1. Bi3 La1 O6 (P2/c): ML-r2SCAN+rVV10 ΔEf -1.9 eV per atom
2. Ag2 Ba1 O2 (I4₁/amd): ML-r2SCAN+rVV10 ΔEf -1.3 eV per atom
3. Ca1 Ge2 Pt1 (Immm): ML-r2SCAN ΔEf -0.8 eV per atom
4. ScZnBi2 (Cmcm): ML-r2SCAN ΔEf -0.3 eV per atom
5. Ir1 Nb2 O9 Ra2 Tl1 (P-3m1): ML-r2SCAN ΔEf -2.5 eV per atom
6. RbCeMg2F8 (I422): ML-r2SCAN+U ΔEf -3.9 eV per atom
7. Fr3Ca4I2Cl9 (P-1): ML-r2SCAN+rVV10 ΔEf -2.5 eV per atom
8. Ti5CO5 (C2/m): ML-r2SCAN+rVV10 ΔEf -2.7 eV per atom
9. Be2 Li1 N6 Ti4 (P3m1): ML-r2SCAN ΔEf -1.6 eV per atom
10. La7 O7 S5 (P2₁): ML-r2SCAN ΔEf -3.1 eV per atom
11. Cd1 F6 Mg2 (P4₂/mnm): ML-r2SCAN ΔEf -3.3 eV per atom
12. Al1 La1 Ni1 (C2/m): ML-r2SCAN ΔEf -0.5 eV per atom